Estimated by a model fitted to DFT

At the surrogate r2SCAN+rVV10 level, RuAs2(010) (Pnnm) grown on MgMoN2(10-10) (P6_3/mmc) shows a work of separation of 1.8 J m-2.

At the surrogate r2SCAN+rVV10 level, P63/mmc WB2(0001) on Pm-3m Sc3InN(110) shows a work of separation of 3.1 J m-2.

At the surrogate r2SCAN+rVV10 level, Cmcm CaTi2O4(010) on P63/mmc Er(0001) shows a work of separation of 3.1 J m-2.

According to surrogate r2SCAN+rVV10, YSi2(10-11) (P6/mmm) grown on Pt(110) (Fm-3m) has a work of separation of 4.6 J m-2.

According to surrogate r2SCAN+rVV10, CoGa(110) (Pm-3m) grown on CaAg(010) (Cmcm) has a work of separation of 1.9 J m-2.

According to surrogate r2SCAN+rVV10, Pt2Si(112) (I4/mmm) grown on OsSb2(110) (Pnnm) (remark: this method failed a lab check: work of separation) has a work of separation of 1.7 J m-2.

At the surrogate r2SCAN+rVV10 level, CdZnTe2(112) (P-4m2) [zincblende (110)] grown on AlSb(100) (F-43m) shows a work of separation of 0.8 J m-2.

At the surrogate r2SCAN+rVV10 level, V3Sb(111) (Pm-3n) grown on CaAgP(10-10) (P-62m) (remark: this method failed a lab check: work of separation) shows a work of separation of 2.7 J m-2.

At the surrogate r2SCAN+rVV10 level, ScGe(010) (Cmcm) grown on NiMnSb(111) (F-43m) shows a work of separation of 2.5 J m-2.

According to surrogate r2SCAN+rVV10, Pnma Ni2Si(001) on P21/m HfSe3(10-1) (remark: this method failed a lab check: work of separation) has a work of separation of 1.8 J m-2.

According to surrogate r2SCAN+rVV10, Fm-3m Pb(110) on I-42d CuAlS2(110) (remark: this method failed a lab check: work of separation) has a work of separation of 0.5 J m-2.

At the surrogate r2SCAN+rVV10 level, Pm-3m VRh3(100) on C2/m AlNbO4(20-1) (remark: this method failed a lab check: work of separation) shows a work of separation of 1.2 J m-2.

According to surrogate r2SCAN+rVV10, Ti3AlC2(0001) (P6_3/mmc) grown on ZrRh3(100) (Pm-3m) has a work of separation of 5.6 J m-2.

According to surrogate r2SCAN+rVV10, Mo2N(101) (I4_1/amd) grown on CdZnTe2(112) (P-4m2) [zincblende (110)] (remark: this method failed a lab check: work of separation) has a work of separation of 2.3 J m-2.

At the surrogate r2SCAN+rVV10 level, GaS(0001) (P6_3/mmc) grown on MgB7(001) (Imma) shows a work of separation of 0.4 J m-2.

At the surrogate r2SCAN+rVV10 level, Ru7B3(10-10) (P6_3mc) grown on W(100) (Pm-3n) shows a work of separation of 5.7 J m-2.

At the surrogate r2SCAN+rVV10 level, Pt(111) (Fm-3m) grown on Rb2O(111) (Fm-3m) (remark: this method failed a lab check: work of separation) shows a work of separation of 0.9 J m-2.

According to surrogate r2SCAN+rVV10, Mo2GaC(0001) (P6_3/mmc) grown on CuBSe2(103) (I-42d) (remark: this method failed a lab check: work of separation) has a work of separation of 2.8 J m-2.

At the surrogate r2SCAN+rVV10 level, TaN(11-20) (P-6m2) grown on Ga2O3(0001) (R-3c) (remark: this method failed a lab check: work of separation) shows a work of separation of 2.6 J m-2.

According to surrogate r2SCAN+rVV10, Sr(001) on NbN(001) (remark: this method has passed no lab check, and failed one on pairs that react) has a work of separation of 1.2 J m-2.

At the surrogate r2SCAN+rVV10 level, I4/mmm Ca4Sb2O(001) on P213 RuGe(110) shows a work of separation of 1.2 J m-2.

At the surrogate r2SCAN+rVV10 level, Fm-3m YH2(110) on Fm-3m InTe(111) shows a work of separation of 1.6 J m-2.

According to surrogate r2SCAN+rVV10, MgSiAs2(100) (I-42d) grown on Ba2TiO4(010) (P2_1/c) has a work of separation of 1.6 J m-2.

At the surrogate r2SCAN+rVV10 level, R-3m Bi(01-15) on Fd-3m LuIr2(111) shows a work of separation of 2 J m-2.

According to surrogate r2SCAN+rVV10, CdO(100) (Fm-3m) grown on ZnWO4(010) (P2/c) has a work of separation of 1 J m-2.

At the surrogate r2SCAN+rVV10 level, CoGa(110) (Pm-3m) grown on SrPd5(10-10) (P6/mmm) shows a work of separation of 3.3 J m-2.

According to surrogate r2SCAN+rVV10, IrSi(011) (Pnma) grown on BaTiO3(110) (P4mm) (remark: this method failed a lab check: work of separation) has a work of separation of 1.6 J m-2.

According to surrogate r2SCAN+rVV10, ZrGe2(010) (Cmcm) grown on SrS(100) (Fm-3m) (remark: this method failed a lab check: work of separation) has a work of separation of 0.7 J m-2.

According to surrogate r2SCAN+rVV10, Pnma SrNbO3(100) on P6/mmm ScB2(0001) has a work of separation of 3.6 J m-2.

According to surrogate r2SCAN+rVV10, I4/m Nb21S8(110) on P63/mmc Os(0001) has a work of separation of 5.1 J m-2.

According to surrogate r2SCAN+rVV10, FeSn(0001) (P6/mmm) grown on LaMg2(111) (Fd-3m) has a work of separation of 2.4 J m-2.

At the surrogate r2SCAN+rVV10 level, Cu2WS4(001) (I-42m) grown on ThO2(110) (Fm-3m) shows a work of separation of 0.6 J m-2.